Surrogate-model predictions

Calculations on cubic Co₂FeAl (100) on top of cubic Rh (111) with ML-estimated r2SCAN+rVV10 yield a W_sep of 4.8 J/m2.

With ML-estimated r2SCAN+rVV10, we obtain for a V (110)/ilmenite-structured ZnTiO₃ (10−14) stack (remark: this method failed a lab check: a work of adhesion's change between two substrates) a W_sep of 3.18 J/m2.